All values below are estimates from a machine-learned model of what the named method would give, not calculations or measurements. Some random noise has been added.

Next is an Au–Nb defect pair (Au_{i}–Nb_{Ga}) in beta-gallium oxide, where ML-estimated HSE06 puts the binding energy (positive = bound) for neutral defects at about 1.46 eV.
Using ML-estimated HSE06, we find that the binding energy (positive if they attract) (between neutral defects) for As on Ga's site next to S on P's site in zinc-blende GaP (F-43m) is 1.1 eV.
ML-estimated HSE06 | the bismuth-aluminum pair (BiO–AlCe) in ceria (CeO2) | association energy (positive means attraction) for neutral pair from neutral constituents | about 3.2 eV
Based on ML-estimated HSE06, the binding energy (positive if they attract) (between neutral defects) for the (Znᵢ + Pt(C)) complex in diamond (C) is estimated at about 3.7 eV.
The entry for the complex formed by a Br dopant on an O site and a Sc dopant on a Mg site in B1 magnesium oxide records the ML-estimated HSE06 binding energy (positive if they attract) (between neutral defects) as about 0.3 eV.
Here the association energy (positive if bound) for neutral defects for the Mn_{Ga}–S_{Sb} pair in zinc blende GaSb (No. 216) is given by ML-estimated HSE06 as about 0.93 eV.
Here the pairing energy (> 0 is attractive) for neutral pair from neutral constituents for interstitial Zn next to interstitial Pd in quartz-type GeO₂ is given by ML-estimated HSE06 as 1.50 eV.
For a Br atom occupying an As lattice site adjacent to a Sn atom occupying a Ga lattice site in CuAu-type In0.5Ga0.5As (chemically ordered alloy), the E_bind for neutral defects (isolated defects minus complex) expected from ML-estimated HSE06 is 0.3 eV.
Estimated pair dissociation energy (energy needed to split the neutral pair into isolated neutral defects) for a defect pair in monolayer WS<sub>2</sub> with one C atom adsorbed on the sheet next to Al at a site normally held by W (ML-estimated HSE06): 1.7 eV.
The ML-estimated HSE06 number for the binding energy E_b (positive means attraction) for neutral pair from neutral constituents of the complex formed by interstitial N and Se at the N position in hexagonal BN is 5.30 eV.
With ML-estimated HSE06, the binding energy of the complex (neutral defects, positive = bound) for the zinc-gold pair (Zn_{i}–Au_{Al}) in theta-alumina is 5.72 eV.
